{"compound": "Rb2SiAg2HgTe2Se3", "space_group": "P-1", "method": "ML-HSE06+D3", "enthalpy of formation [eV per atom]": -0.6}
{"compound": "GeO2 (germanium dioxide)", "space_group": "Pbcn", "system": "Al replacing Ge (Al_Ge)", "method": "ML-r2SCAN with HSE06 band edges", "remark": "further charges may be stable", "ε(0/1-) − Ev [eV]": 1.2}